| crystal | space group | theory | result |
|---|---|---|---|
| Cu<sub>2</sub>ZnSnS<sub>4</sub>(100) with an Ag(100) overlayer | - | ML-r2SCAN+rVV10 | interface dipole -1.0 eV |
| MnCo2Ir | P4mm | ML-r2SCAN meta-GGA | universal anisotropy factor A<sub>U</sub> 1.1 |